Surrogate-model predictions

| Crystal | Symmetry | Case | Method | Result |
|---|---|---|---|---|
| ZnSe | F-43m | Ag migration by the vacancy mechanism, zinc-blende, on Zn's site, paired with a vacancy of Zn, charge -2 | ML-predicted HSE06 | hopping barrier for long-range diffusion 1.37 eV |
| SiC | - | vacancy-assisted H on C sites (with V_C) with charge -1, 4H | surrogate r2SCAN | energy barrier for diffusion (excluding formation) 2.82 eV |
| ZrO2 | - | Na atom at an interstitial site with charge +1, monoclinic | ML-estimated r2SCAN | migration barrier 2.4 eV |
| GeO2 | P3121 | Co interstitial in the +3 charge state, α-quartz | ML-estimated HSE06 | migration barrier 0.6 eV |
| BeO | - | 0 state of mobile interstitial N, wurtzite | ML-predicted r2SCAN | migration enthalpy 1.72 eV |
| rhombohedral LiTaO3 | - | Pd_int(+2) | surrogate HSE06 | long-range migration barrier 1.87 eV |
| InGaAs2 | P-4m2 | Pt_int with charge 0, ordered zinc-blende | ML-estimated HSE06 | migration barrier 0.63 eV |
| germanium | - | Sb in interstitial configuration, q = -1 | surrogate r2SCAN | migration barrier 0.92 eV |
| CoSi2 | Fm-3m | Se_Co-V_Co pair, fluorite-type | ML-predicted r2SCAN | migration barrier 3.31 eV |
| diamond | - | As interstitial carrying total charge 0 | estimated r2SCAN | rate-limiting migration barrier 4.42 eV |
| HfO2 | - | Ru on interstitial sites carrying total charge +2, polar orthorhombic | surrogate HSE06 | migration barrier 2.98 eV |
| GaN | P63mc | mobile interstitial W, q = +1, wurtzite | ML-estimated r2SCAN | diffusion barrier 1.2 eV |
| zinc-blende CdTe | - | He_int, q = +2 | surrogate r2SCAN | hopping barrier for long-range diffusion 0.65 eV |
| Al2O3 | R-3c | Re(i) [+2], corundum | ML-estimated HSE06 | rate-limiting migration barrier 3.43 eV |
| ZnO | - | vacancy-mediated C_O (V_O partner) carrying total charge -2, wurtzite | ML-predicted r2SCAN | hopping barrier for long-range diffusion 2.75 eV |
| SiGe, ordered as zinc blende (the real alloy is random) | - | Al interstitial in charge state -1 | ML-estimated HSE06 | long-range migration barrier 1.15 eV |
| fluorite CaF2 | - | mobile interstitial Co with charge +3 | ML-estimated r2SCAN | migration barrier 2.62 eV |
| LaAlO3 | R-3c | migration of interstitial iron, rhombohedral, charge 0 | ML-estimated HSE06 | activation energy for migration 1.27 eV |
| orthorhombic Si2N2O | - | interstitial C in charge state 0 | ML-estimated HSE06 | migration barrier 1.96 eV |
| bixbyite In2O3 | - | Pd_int^0 | ML-estimated HSE06 | long-range migration barrier 0.74 eV |
| rutile TiO2 | - | +3 state of interstitially diffusing As | surrogate r2SCAN | migration barrier 1.22 eV |
| ZnS | - | N(S) diffusing via V(S) [+3], zinc-blende | ML-predicted HSE06 | migration barrier 1.82 eV |
| ZnTe | F-43m | F migration by the vacancy mechanism, zinc-blende, on Te's site, paired with a vacancy of Te, charge -1 | surrogate r2SCAN | migration enthalpy 2.1 eV |
| wurtzite AlN | - | Ba in interstitial configuration with charge +2 | estimated HSE06 | energy barrier for diffusion (excluding formation) 1.21 eV |